Rough figures, taken from calculations and perturbed at random.

For Hf on Al's site next to Hf on Al's site in theta-Al2O3 (C2/m) (remark: the host may rearrange around Hf_Al–Hf_Al(-1)), we find the approximate DFT (r2SCAN) pairing energy (Hf_Al[-1] + Hf_Al[0] → (Hf_Al–Hf_Al)[-1], isolated defects minus complex) to be about 0.96 eV.
Approximate PBE0 predicts the pairing energy (Si_Hf[-1] + V_O[0] → (Si_Hf–V_O)[-1], isolated defects minus complex) for an O monovacancy complexed with Si replacing Hf in monoclinic hafnia (P2₁/c, no. 14) to be about 1.3 eV.
Estimated pairing energy (Zr_Si[0] + Cuᵢ[+1] → (Zr_Si–Cuᵢ)[+1], isolated defects minus complex) for Cu in an interstitial position complexed with Zr replacing Si in low quartz (silica) (approximate PBE0): 0.44 eV.
The predicted pairing energy (Fermi level at the conduction band minimum, isolated defects minus complex) for Si on Al's site next to interstitial N in wurtzite AlN (P63mc) (remark: the host may rearrange around Si_Al–N_i(-2)), using approximate hybrid DFT (HSE06), is 2.02 eV.
The pairing energy (Fermi level at the valence band maximum, isolated defects minus complex) that approximate hybrid DFT (HSE06) assigns to Ca on Ga's site next to interstitial Be in wurtzite GaN (P63mc) is about 0.9 eV.
Going by approximate DFT (r2SCAN), the pairing energy (N_O[+2] + P_Si[+1] → (N_O–P_Si)[+3], isolated defects minus complex) for P replacing Si complexed with N replacing O in zirconium silicate (ZrSiO₄) (I4₁/amd, no. 141) (remark: the host may rearrange around N_O–P_Si(+3)) should be -1.0 eV.
The approximate PBE0 number for the pairing energy (C_O[-1] + Ti_Al[+1] → (C_O–Ti_Al)[0], isolated defects minus complex) of Ti replacing Al complexed with C replacing O in corundum (aluminum oxide) is about 1.51 eV.
With the approximate hybrid DFT (HSE06) functional, the pairing energy (La_Hf[0] + W_Hf[+2] → (La_Hf–W_Hf)[+2], isolated defects minus complex) for La on Hf's site next to W on Hf's site in monoclinic HfO2 (P21/c) works out to about 0.72 eV.
Turning to Ge replacing In complexed with Ge replacing In in bixbyite indium(III) oxide (Ia3̄, no. 206), the approximate hybrid DFT (HSE06) pairing energy (Ge_In[+1] + Ge_In[+1] → (Ge_In–Ge_In)[+2], isolated defects minus complex) amounts to -0.28 eV.
